Formula & Space group & Case & Theory & Remark & Result \\
\hline
monolayer GaS in contact with HfSiS & - & - & ML-r2SCAN+rVV10 with HSE06 band edges & this method failed a lab check & electron barrier 1.19 eV \\
amorphous Si56Al24B20 oxide & - & - & ML-r2SCAN+rVV10 & a learned potential made the glass & formation energy -2.91 eV/atom \\
In0.125Al0.1875Ga0.6875As/In0.5Al0.375Ga0.125P on GaAs0.8125Sb0.1875(110) & - & - & ML-HSE06 + spin-orbit coupling & this method failed a lab check & hole barrier from the first layer into the second 0.57 eV \\
amorphous calcium-tellurium-selenium (17 at.% Ca, 51 at.% Te and 32 at.% Se) & - & - & ML-r2SCAN+rVV10 & a learned potential made the glass & density 5.03 g/cm³ \\
InPtZn & P4122 & - & ML-DFT (r2SCAN) & - & predicted band gap 0.00 eV \\
As$_2$Ca$_2$S$_7$ (100) & P4$_1$2$_1$2 & - & ML-DFT (r2SCAN) & - & surface energy 0.28 J/m² \\
Mg$_8$SeTe$_7$ & F-43m & native Te interstitial ($\mathrm{Te_{i}}$) & ML-hybrid DFT (HSE06) & further charges may be stable & transition level above valence band (+1/0) 0.53 eV \\
K$_3$Na$_3$O$_6$Rh$_2$ & Pc & - & ML-r2SCAN+rVV10 & - & hole mass 17.3 m_e \\
Cr$_7$Ga$_7$O$_{48}$SnTi$_8$Tl & P1 & - & ML-r2SCAN+U & - & shear modulus 66 GPa \\
Br$_6$PoRu & R3 & - & ML-hybrid DFT (HSE06) & - & predicted band gap 1.91 eV \\
a-Si$_{34.2}$Mg$_6$O$_{30.5}$N$_{29.3}$ & - & - & ML-r2SCAN with HSE06's shift & a learned potential made the glass; this method failed a lab check & predicted Tauc gap 5.16 eV \\
face-centered cubic silver & - & Sc at infinite dilution & ML-DFT (r2SCAN) & - & heat of solution from its element -0.50 eV \\
Cu (111)/Ta-terminated 211 MAX-type Ta$_2$AlC (0001) & - & - & ML-r2SCAN+rVV10 & this method failed a lab check & work of separation 4.43 J/m² \\
Sr in Ti at 400 K & - & - & ML-DFT (r2SCAN) & - & free energy of segregation to grain boundaries -0.53 eV \\
Ca$_3$Ni$_3$O$_{16}$V$_4$ & Cm & - & ML-DFT (r2SCAN) & - & hole mass 8.8 m_e \\
a-Al-Si-Ca-O (cation ratio Al:Si:Ca = 42:31:27) & - & - & ML-r2SCAN+rVV10 & a learned potential made the glass & Young's modulus 87 GPa \\
C$_4$H$_{11}$N$_9$O$_8$ (-111) & P-1 & - & ML-r2SCAN+rVV10 & - & surface energy 0.22 J/m² \\
Mn2Ca2O7 & P-1 & at 300 K & ML-r2SCAN+U & - & isotopically pure lattice thermal conductivity 2.56 W/(m K) \\
CsMnGaF6 & Imma & (110) surface, from the bulk band edges & ML-hybrid DFT (HSE06) & - & ionization energy 6.42 eV \\
β-Ta$_2$N (0001) deposited on hexagonal AcCl$_3$ (10-10) & - & - & ML-r2SCAN+rVV10 & this method failed a lab check & work of separation 0.83 J/m² \\
Si$_{0.09375}$Ge$_{0.875}$Sn$_{0.03125}$/In$_{0.125}$Al$_{0.875}$As$_{0.3125}$P$_{0.6875}$ heterojunction on Ge(110) & - & - & ML-HSE06 + spin-orbit coupling & this method failed a lab check & hole barrier from the first layer into the second 1.39 eV \\
BaBi2O6 & P-31m & Ba migration by the interstitial mechanism, charge: 2, path: the easiest & ML-HSE06 on a learned potential's paths & - & migration barrier 0.85 eV \\
amorphous As46Ge18Te22S14 & - & - & ML-r2SCAN with HSE06's shift & a learned potential made the glass; this method failed a lab check & predicted Tauc gap 0.79 eV \\
CuGe$_2$O$_7$Sr$_2$ & P-42$_1$m & - & ML-r2SCAN and HSE06 & - & electronic permittivity 3.01 \\